Machine-learning estimates, not calculations

Task: estimate the ML-estimated r2SCAN+rVV10 result for P-6m2 WN(10-10) on P-3m1 Ba3MgNb2O9(01-11) (remark: this method failed a lab check: work of separation).
Answer: work of separation 1.6 J/m²